# Surrogate-model predictions for materials that may not exist (not calculations)

When the (1 0 2) surface plane of calcium hafnium sulfide (CaHf₄S₉) in I-4, no. 82 is calculated with ML-DFT (r2SCAN), the γ_surf is 0.53 J m⁻².
When Ag₄Br₅F₂ in C2/m, no. 12 is calculated with ML-hybrid DFT (HSE06), the predicted energy gap is 0.00 eV.